Values estimated by a neural network for known or invented materials (not simulated directly):

[ML-DFT (r2SCAN)] CdZr/a-HfSiO4 (remark: a learned potential made the glass): work of separation with slabs frozen at the interface geometry = 0.86 J/m^2